Formula & Theory & Remark & Reversible work per unit area to separate the interface into two free surfaces [J m⁻²] \\
\hline
Mo(110)/ZnO(10−10) (wurtzite structure) stack & ML-r2SCAN+rVV10 & this method failed a lab check & 2.34 \\
Zr(0001) on V-ended V2AlC(0001) (211 MAX structure) & ML-r2SCAN+rVV10 & this method failed a lab check & 4.33 \\
Y(0001)/ZnF₂(100) (rutile structure) stack & ML-r2SCAN+rVV10 & this method failed a lab check & 3.55 \\
Tl(0001)/Mo₂C(111) (ζ-Fe2N structure) stack & ML-r2SCAN+rVV10 & this method failed a lab check & 1.94 \\
Na(110)/YVO₄(110) (zircon structure) stack & ML-r2SCAN+rVV10 & this method failed a lab check & 0.77 \\
Ir(001)/ZnTiO₃(10−14) (ilmenite structure) stack & ML-r2SCAN+rVV10 & this method failed a lab check & 1.66 \\
Ba(110) on SrF2(110) (fluorite structure) & ML-r2SCAN+rVV10 & this method failed a lab check & 0.56 \\
Os(0001)/SiO₂(100) (rutile structure) stack & ML-r2SCAN+rVV10 & this method failed a lab check & 0.45 \\